Rough figures, taken from calculations and perturbed at random

Calculations on O migration by the interstitial mechanism in Si3N4 in P63/m (β-phase, charge -2) with approximate r2SCAN meta-GGA yield a migration barrier along [0 0 1] of 0.57 eV.
Calculations on P-site N neighboring P-site N in gallium phosphide with approximate HSE06 hybrid DFT yield an association energy (positive if bound) for N_P^0 + N_P^0 ⇌ (N_P–N_P)^0 of -0.13 eV.